Machine-learning estimates, not calculations

ML-HSE06 run on monoclinic HfO2, one La atom in place of a host Hf atom and Cd at a site normally held by Hf side by side (remark: shallow levels aren't counted) finished: thermodynamic -1/-3 level above the valence band = 1.7 eV
ML-HSE06 run on α-Al2O3, 1NN complex of S on the O sublattice with substitutional Y on the Al site (remark: shallow levels aren't counted) finished: +2/+1 ionization level above the VBM = 1.84 eV
ML-HSE06 run on β-Si3N4 (space group P63/m), complex of Ga replacing a Si atom and P at a N site (remark: shallow levels aren't counted) finished: E(+1/0) − E_VBM = 1.47 eV
ML-HSE06 run on bixbyite In2O3, Ca at an In site next to S at an O site (remark: shallow levels aren't counted) finished: ε(+3/+1) referenced to the valence band edge = 1.34 eV
ML-HSE06 run on cubic Y2O3 (space group Ia-3), one Na atom in an interstitial position next to a single N interstitial (remark: shallow levels aren't counted) finished: transition level above valence band (+4/+3) = 0.37 eV
estimated HSE06 run on hexagonal La2O3, P_La-Na_i pair (remark: shallow levels aren't counted) finished: (-2/-3) level measured from the valence band maximum = 4.84 eV
estimated HSE06 run on silicon, Ag_Si-Al_Si pair (remark: shallow levels aren't counted) finished: +1/0 ionization level above the VBM = 0.11 eV
ML-estimated HSE06 run on 3C-SiC, Au on C's site next to a vacancy of C (remark: shallow levels aren't counted) finished: transition level for +2/+1 relative to the VBM = 0.57 eV
ML-HSE06 run on tungstenite (WS2) (space group P63/mmc), complex of the In_W substitutional defect and an interstitial H atom at nearest-neighbour separation (remark: shallow levels aren't counted) finished: 0/-1 level, VBM-referenced = 0.04 eV
estimated HSE06 run on monoclinic Ga2O3, oxygen-site fluorine complexed with the vanadium interstitial (remark: shallow levels aren't counted) finished: (+3/+4) defect level above the top of the valence band = 1.58 eV
ML-estimated HSE06 run on monoclinic ZrO2 (space group P21/c), Ba on Zr's site next to Na on Zr's site (remark: shallow levels aren't counted) finished: location of ε(0/-1) above the valence band edge = 0.84 eV
surrogate HSE06 run on bulk hexagonal BN, Br_N-V_N complex (remark: shallow levels aren't counted) finished: ε(+3/+2) − E_V = 1.07 eV
ML-estimated HSE06 run on zinc-blende ZnS, Mg_Zn substitution paired with the Zn vacancy (remark: shallow levels aren't counted) finished: transition level above valence band (0/-2) = 1 eV